A fitted model's guesses (not first-principles results)

When Hf4Ti3Nb2Al3 (C2/m) is calculated with ML-r²SCAN, the G is 57 GPa. We ran ML-r²SCAN on Sr₂BeRhO₆ (C2/m, No. 12) and found that its G is 50 GPa. When Nb₅Ge₃Pt (P6₃/mcm, No. 193) is calculated with ML-r2SCAN+rVV10, the G is 99 GPa. When C14H18O12Se2Cd (P-1) is calculated with ML-r2SCAN+rVV10, the G is 9.5 GPa. When Zr₅ZnAl₃ (P6₃/mcm, No. 193) is calculated with ML-r²SCAN, the G is 65 GPa. We ran ML-r2SCAN+rVV10 on Ag₂MgAsSeS₃ (C2, No. 5) and found that its G is 12.1 GPa. We ran ML-r²SCAN on Hf2Te3 (P21/m) and found that its G is 29.3 GPa. When AlTm2Ti2MnS6 (C2) is calculated with ML-r²SCAN, the G is 54 GPa.